Estimates from a network trained on simulations for possibly hypothetical materials (not calculations)

With ML-r²SCAN+rVV10, we obtain for amorphous 55BaO·45ZrO2 (remark: a learned potential made the glass) an E-modulus of 60 GPa. Calculations on a-Bi37Ti16Se47 with ML-r²SCAN+rVV10 (remark: a learned potential made the glass) yield an E-modulus of 30.8 GPa. Calculations on amorphous Sb37Se42Te21 with ML-r²SCAN+rVV10 (remark: a learned potential made the glass) yield an E-modulus of 19.9 GPa. With ML-r²SCAN+rVV10, we obtain for amorphous Ge40Sb11Se49 (remark: a learned potential made the glass) an E-modulus of 28.3 GPa.